Machine-learning estimates.

With ML-r2SCAN, we obtain for MgBe2(PO4)2 [P-3c1] (temperature: 300 K) a kL (no isotope scattering) of 14.9 W/(m K).